Calculated results with some random noise added

## bulk hexagonal BN, complex of beryllium replacing a boron atom and nitrogen substituting for boron
approximate HSE06 results
transition level below conduction band (0/-1): 2.68 eV

## c-Si, substitutional C on the Si site with an extra Cl atom between lattice sites as its nearest neighbour
approximate HSE06 results
remark: the host may rearrange around C_Si–Cl_i(0)
ε(+1/0) measured down from the conduction band edge: -0.76 eV

## polar orthorhombic HfO2, vacancy of O next to a vacancy of O
approximate HSE06 results
energy of the 0/-2 transition below the conduction band bottom: 1.03 eV

## cubic In2O3, Hf on In's site next to Mo on In's site
approximate HSE06 results
remark: Hf_In–Mo_In(+4) may not be converged
transition level below conduction band (+4/+3): 1.45 eV